Machine-learning estimates, not calculations

surrogate r2SCAN+rVV10 gives P-3m1 PtTe2(0001) on P63/mcm Hf5Al3N(0001) a work of separation of 1.91 J/m².
surrogate r2SCAN+rVV10 gives Ca3SnO(110) on orthorhombic BaTiO3(010) a work of separation of 0.95 J/m².
surrogate r2SCAN+rVV10 predicts that Pm-3n V3Ge(111) on Fd-3m LiZn(111) has a work of separation of 2.31 J/m².
surrogate r2SCAN+rVV10 gives Ca4Sb2O(001) on LiCl(100) a work of separation of 0.31 J/m².
surrogate r2SCAN+rVV10 gives Mo3Te4(10-11) on BaSiF6(10-10) (remark: this method failed a lab check: work of separation) a work of separation of 0.36 J/m².
surrogate r2SCAN+rVV10 predicts that Co2FeAl(111) on ZrTe5(010) has a work of separation of 1.79 J/m².
surrogate r2SCAN+rVV10 gives Nb3Al2C(100) on Nb5B6(010) a work of separation of 5.17 J/m².
surrogate r2SCAN+rVV10 gives NbAs2(20-1) on Ac(111) a work of separation of 2.46 J/m².
surrogate r2SCAN+rVV10 predicts that Ni2Ge(001) on TiC(100) has a work of separation of 3.03 J/m².
surrogate r2SCAN+rVV10 predicts that Os(0001) on YbIn(100) has a work of separation of 3.17 J/m².
surrogate r2SCAN+rVV10 predicts that SrRuO3(010) on Nb3Sn(100) has a work of separation of 4.32 J/m².
surrogate r2SCAN+rVV10 predicts that P6/mmm ThIr5(10-10) on P-3m1 CaZn2As2(10-11) (remark: this method failed a lab check: work of separation) has a work of separation of 2.04 J/m².